Q: What does ML-r²SCAN shifted to the HSE06 gap give for RbLiSn4H6N8 (Pm)?
A: The direct absorption at 589 nm is 0.0 per μm.

Task: estimate the ML-r²SCAN shifted to the HSE06 gap result for BiH2CS2N6 (P-1).
Answer: direct absorption at 589 nm 0.0 per μm

Q: What does ML-r2SCAN give for Pd9Ga2K (P4/mmm)?
A: The interband ε2 (1 eV) is 33.6.

Q: What does ML-r²SCAN+rVV10 give for RbKGa2O4 (Pbca)?
A: The Young's modulus is 84 GPa.

Q: What does ML-r2SCAN give for MgCuAgAu (F-43m)?
A: The reflectance (dip in reflectance) is 42.3 %.

Q: What does ML-r²SCAN+U give for BaCo4NiAsO9 (P1)?
A: The log moment slope with log volume is 0.13.

Task: estimate the ML-r²SCAN+rVV10 result for Ca2PdGe (R3m).
Answer: resistivity times mean free path along best axis 16.6 ×10⁻¹⁶ Ω m²

Q: What does ML-r²SCAN+rVV10 shifted to the HSE06 gap give for C5H5Cl2Ru (C2/c)?
A: The Abbe number is 12.7.